Machine-learning estimates, not calculations

formula; space group; case; theory; remark; transition level below conduction band (-1/-2) [eV]
monoclinic HfO2; P2_1/c, no. 14; pair made of a scandium-on-hafnium substitution and chromium in an interstitial position; estimated HSE06; shallow levels aren't counted; 0.55